BaTi6Zn4P2PdO24 (space group No. 147) by ML-r2SCAN+U shifted to the HSE06 gap → refractive index nc at 589 nm 2.1
Sc2TeSe2 (space group No. 71) by ML-r2SCAN+rVV10 shifted to the HSE06 gap → refractive index nc at 589 nm 3.6
Sr2AsSbS5 (space group No. 36) by ML-r2SCAN+rVV10 shifted to the HSE06 gap → refractive index nc at 589 nm 3.3
Ti3Cd8HgSe15 (space group No. 82) by ML-r2SCAN+rVV10 shifted to the HSE06 gap → refractive index nc at 589 nm 3.1
MgAl2GeN4 (space group I-42m) by ML-r2SCAN shifted to the HSE06 gap → refractive index nc at 589 nm 2.1
Ba(NO3)I (space group No. 62) by ML-r2SCAN+rVV10 shifted to the HSE06 gap → refractive index nc at 589 nm 1.9
NaEuGeO4 (space group No. 62) by ML-r2SCAN shifted to the HSE06 gap → refractive index nc at 589 nm 1.7
Cs2Np2O7 (space group No. 12) by ML-r2SCAN shifted to the HSE06 gap → refractive index nc at 589 nm 2.0
SbBr3 (space group No. 62) by ML-r2SCAN+rVV10 shifted to the HSE06 gap → refractive index nc at 589 nm 2.3
RbScBr4 (space group No. 147) by ML-r2SCAN+rVV10 shifted to the HSE06 gap → refractive index nc at 589 nm 1.8
Pb3O2(PO4) (space group No. 1) by ML-r2SCAN+rVV10 shifted to the HSE06 gap → refractive index nc at 589 nm 2.2
Cs2ZrAs2O6 (space group No. 164) by ML-r2SCAN shifted to the HSE06 gap → refractive index nc at 589 nm 1.8
Fe2H9C17O2F8 (space group No. 8) by ML-r2SCAN+rVV10 shifted to the HSE06 gap → refractive index nc at 589 nm 1.7
Be(SeO2)2(AsF6)2 (space group No. 43) by ML-r2SCAN shifted to the HSE06 gap → refractive index nc at 589 nm 1.6
Li4Y3MgTa8S16 (space group R3c) by ML-r2SCAN shifted to the HSE06 gap → refractive index nc at 589 nm 3.6
Sr8NiAs5 (space group I-4) by ML-r2SCAN shifted to the HSE06 gap with spin–orbit coupling → refractive index nc at 589 nm 3.1
AuHf2F11 (space group No. 72) by ML-r2SCAN+U shifted to the HSE06 gap → refractive index nc at 589 nm 1.6
C4H5AgN4O3 (space group P21) by ML-r2SCAN+rVV10 shifted to the HSE06 gap → refractive index nc at 589 nm 1.9
MgBe3H48N16F8 (space group No. 33) by ML-r2SCAN+rVV10 shifted to the HSE06 gap → refractive index nc at 589 nm 1.5
Rb2PtF4Br2 (space group No. 139) by ML-r2SCAN+rVV10 shifted to the HSE06 gap → refractive index nc at 589 nm 1.9
CuLiTa2S4 (space group P-3m1) by ML-r2SCAN shifted to the HSE06 gap → refractive index nc at 589 nm 3.8
AgSbP2Se6 (space group P-1) by ML-r2SCAN+rVV10 shifted to the HSE06 gap → refractive index nc at 589 nm 3.8
BaCoNb2O8 (space group No. 2) by ML-r2SCAN shifted to the HSE06 gap → refractive index nc at 589 nm 2.2
La2NiSnS6 (space group No. 31) by ML-r2SCAN+rVV10 shifted to the HSE06 gap → refractive index nc at 589 nm 3.1